# Learned estimates of DFT results for real and hypothetical materials (not calculations)

We ran ML-HSE06 on N5Br2F3 (C2/m, No. 12) and found that its predicted electronic band gap is 3.68 eV.